Surrogate-model predictions

{"compound": "Pnma Ni3B(010) on P63/mmc Co(0001)", "method": "ML-predicted r2SCAN+rVV10", "work of separation [J/m²]": 4.8}
{"compound": "P4/nmm TaMoN(001) on Im-3m Ta(110)", "method": "ML-predicted r2SCAN+rVV10", "work of separation [J/m²]": 2.94}
{"compound": "cubic CoSi2(111) grown on tetragonal FePt(001)", "method": "ML-predicted r2SCAN+rVV10", "work of separation [J/m²]": 4.04}
{"compound": "TiAl3-type NbGa3(101) grown on monoclinic MgWO4(010)", "method": "ML-predicted r2SCAN+rVV10", "remark": "this method failed a lab check: work of separation", "work of separation [J/m²]": 0.6}